GaSb/Al0.8125Ga0.1875Sb on InAs(001) was studied in ML-HSE06+SOC (remark: this method failed a lab check), where its hole barrier from the first layer into the second equals 0.36 eV.
The (101̄2) face of Cd₂MnI₆ in P3̄1m, no. 162 was studied in ML-DFT (r2SCAN), where its surface energy equals 0.13 J/m2.
amorphous As51Ge14Te21Se14 was studied in ML-r2SCAN with HSE06's shift (remark: a learned potential made the glass; this method failed a lab check), where its predicted Tauc gap equals 0.83 eV.
arsenic in copper at 900 K was studied in ML-DFT (r2SCAN), where its free energy of segregation to grain boundaries equals -0.58 eV.
Within ML-HSE06+SOC, Ge₀.₁₈₇₅Si₀.₈₁₂₅/Si, coherently strained to (001)-oriented Ge (remark: this method failed a lab check) is found to have an electron barrier from the first layer into the second of -0.14 eV.
PaZr₂ in P6/mmm, no. 191 was studied in ML-DFT (r2SCAN), where its plasma frequency equals 4.54 eV.
Within ML-DFT (r2SCAN), Re7RuPb16O32 in R3m is found to have a static dielectric constant of 28.5.
The (001) face of BaAl₂Si₂ in I4/mmm, no. 139 was studied in ML-DFT (PBEsol), where its work function equals 1.61 eV.
Fe₈O₁₀(O₂)H₂ in Cm, no. 8 was studied in ML-hybrid DFT (HSE06), where its predicted band gap equals 1.42 eV.
AlCl4 in C2/m was studied in ML-hybrid DFT (HSE06), where its predicted band gap equals 4.67 eV.
Within ML-DFT (r2SCAN), Pt3Re on amorphous HfSiO4 (remark: a learned potential made the glass) is found to have a unrelaxed work of separation of 0.84 J/m².
the YSe/In₂AsP(001) interface was studied in ML-r2SCAN with HSE06 band edges (remark: this method failed a lab check), where its electron barrier equals -0.10 eV.
B2Se3 in R-3 was studied in ML-hybrid DFT (HSE06), where its predicted band gap equals 2.50 eV.
Within ML-r2SCAN+D3, a-Ga₂₇Si₁₀Sb₂₆Se₃₇ (at.%) (remark: a learned potential made the glass) is found to have a formation energy of -0.27 eV/atom.
Within ML-DFT (r2SCAN), a-Al₂O₃ with a Ti₃Si metal gate (remark: a learned potential made the glass; this method failed a lab check) is found to have an effective work function of 3.75 eV.
Within ML-DFT (r2SCAN), PbTa on amorphous ZrO2 with 4.5 O/nm² between them (remark: a learned potential made the glass; this method failed a lab check) is found to have an effective work function of 4.15 eV.
tetragonal Na₃PaF₈(110)/tetragonal CuBS₂(101) was studied in ML-r2SCAN+rVV10 with HSE06 band edges, where its valence offset (film less substrate) equals -4.62 eV.
Ta₈MnCr₃Fe₃Ru in P3m1, no. 156 was studied in ML-DFT (r2SCAN), where its formation energy equals -0.06 eV/atom.
Within ML-r2SCAN+rVV10 with HSE06 band edges, monolayer TiS₃ contacted by Sc(101̄0) (remark: this method failed a lab check) is found to have an electron barrier of -0.01 eV.
Within ML-r2SCAN with HSE06 band edges, a F_{S} center in gallium(III) sulfide (Ga₂S₃) in P6₁, no. 169 (in the growth that favours it most) (remark: further charges may be stable) is found to have a formation energy with Fermi level in mid gap of 0.92 eV.
Within ML-hybrid DFT (HSE06), TlGaS₄ in C2/c, no. 15 is found to have a predicted band gap of 2.36 eV.
The (101̄1) face of KBeH₃ in P6₃/mmc, no. 194 was studied in ML-DFT (r2SCAN), where its ionization potential equals 4.41 eV.
Within ML-r2SCAN with HSE06 band edges, vanadium incorporated on the Li sublattice in octalithium plumbate (Li₈PbO₆) in R3̄, no. 148 (remark: further charges may be stable) is found to have a transition level above valence band (0/-1) of 3.45 eV.
The (001) face of Tl₂PdS₂ in Immm, no. 71 (from the bulk band edges) was studied in ML-r2SCAN+rVV10, where its ionization potential equals 3.80 eV.
Mg₂Au₂Sb in C2/m, no. 12 was studied in ML-DFT (r2SCAN), where its plasma frequency equals 5.05 eV.
Within ML-r2SCAN+rVV10 with HSE06 band edges, tetragonal ZnSnP₂(110)/orthorhombic CaSnO₃(100) is found to have a valence offset (film less substrate) of 3.07 eV.
Na₂PdRh₂Se₆ in C2/m, no. 12 was studied in ML-DFT (r2SCAN), where its shear modulus equals 22.6 GPa.
The (010) face of V₈PdPt₃Ir₄O₃₂ in Pmm2, no. 25 was studied in ML-DFT (r2SCAN), where its adsorption energy of S by r2SCAN equals -0.13 eV.
Within ML-r2SCAN with HSE06 band edges, LaRu2 on GaAs(110) (remark: this method failed a lab check) is found to have an electron barrier of 0.59 eV.
Within ML-DFT (r2SCAN), amorphous SiO2/HfO2 with an oxide layer of 50% Ta and 50% La (remark: a learned potential made the glass; this method failed a lab check; the HfO2 is largely crystalline) is found to have a threshold shift of -0.364 V.
An I_{Te} center in Nb₂Te₉ in P2₁/c, no. 14 was studied in ML-hybrid DFT (HSE06) (remark: further charges may be stable), where its transition level above valence band (0/-1) equals 0.55 eV.
Cs₂LiSbBr₆ in Fm3̄m, no. 225 was studied in ML-r2SCAN+rVV10, where its hole mass equals 1.33 m_e.